| Compound | Symmetry | Theory | Remark | Result |
|---|---|---|---|---|
| AgPd6Zn4 | I-42m | ML-r2SCAN | - | enthalpy of formation -0.41 eV per atom |
| a-Lu15.2In14.4Al10.4O60 | - | ML-r²SCAN+rVV10 | a learned potential made the glass | ρ 7.04 g/cm³ |
| ZnNb3C | Cmcm, orthorhombic | ML-r2SCAN | - | ρ(300 K) 53 micro-ohm cm |
| interface of AlAs with In0.0625Ga0.9375As0.4375P0.5625, pseudomorphic on GaAs(001) | - | ML-HSE06+SOC | this method failed a lab check | ΔE_v (AlAs relative to In0.0625Ga0.9375As0.4375P0.5625) -0.40 eV |
| amorphous Ge69La31 oxynitride with 31% N | - | ML-r2SCAN | a learned potential made the glass | formation energy -2.05 eV per atom |
| Cd(0001) on HfSiO4(101) (zircon structure) | - | ML-r²SCAN+rVV10 with HSE06 band edges | - | n-SBH 3.31 eV |
| Ir6Ag2Ho3La9O4 | R3m, rhombohedral | ML-r2SCAN | - | enthalpy of formation -1.54 eV per atom |
| 4H-SiC/a-Ta0.8Mg0.2O2.2 interface | - | ML-r²SCAN with hybrid band edges | a learned potential made the glass; this method failed a lab check | conduction band offset (Ta0.8Mg0.2O2.2 minus 4H-SiC) 0.42 eV |